{"compound": "Ni3Tl on amorphous Al2O3", "method": "ML-DFT (r2SCAN)", "remark": "a learned potential made the glass; this method failed a lab check", "effective workfunction Φ_eff [eV]": 4.1}
{"compound": "Ca3Au on amorphous ZrO2", "method": "ML-DFT (r2SCAN)", "remark": "a learned potential made the glass; this method failed a lab check", "effective workfunction Φ_eff [eV]": 3.6}
{"compound": "Zr3Pt on amorphous ZrO2", "method": "ML-DFT (r2SCAN)", "remark": "a learned potential made the glass; this method failed a lab check", "effective workfunction Φ_eff [eV]": 3.7}
{"compound": "crystalline MoTiN2 on amorphous Al2O3, interfacial oxygen 7 nm⁻²", "method": "ML-DFT (r2SCAN)", "remark": "a learned potential made the glass; this method failed a lab check", "effective workfunction Φ_eff [eV]": 6.2}
{"compound": "crystalline W3Al on amorphous Al2O3", "method": "ML-DFT (r2SCAN)", "remark": "a learned potential made the glass; this method failed a lab check", "effective workfunction Φ_eff [eV]": 4.2}
{"compound": "largely disordered Zn3W on amorphous ZrO2", "method": "ML-DFT (r2SCAN)", "remark": "a learned potential made the glass; this method failed a lab check", "effective workfunction Φ_eff [eV]": 3.9}
{"compound": "crystalline TiYC2 on amorphous ZrO2, interfacial oxygen 4.5 nm⁻²", "method": "ML-DFT (r2SCAN)", "remark": "a learned potential made the glass; this method failed a lab check", "effective workfunction Φ_eff [eV]": 3.5}
{"compound": "TlV on amorphous ZrO2", "method": "ML-DFT (r2SCAN)", "remark": "a learned potential made the glass; this method failed a lab check", "effective workfunction Φ_eff [eV]": 4.0}
{"compound": "crystalline MoWC2 on amorphous ZrO2", "method": "ML-DFT (r2SCAN)", "remark": "a learned potential made the glass; this method failed a lab check", "effective workfunction Φ_eff [eV]": 4.2}
{"compound": "Lu3Ga on amorphous SiO2", "method": "ML-DFT (r2SCAN)", "remark": "a learned potential made the glass; this method failed a lab check", "effective workfunction Φ_eff [eV]": 3.4}
{"compound": "RuSn on amorphous Al2O3", "method": "ML-DFT (r2SCAN)", "remark": "a learned potential made the glass; this method failed a lab check", "effective workfunction Φ_eff [eV]": 4.4}
{"compound": "Au3Ca on amorphous HfO2", "method": "ML-DFT (r2SCAN)", "remark": "a learned potential made the glass; this method failed a lab check", "effective workfunction Φ_eff [eV]": 3.7}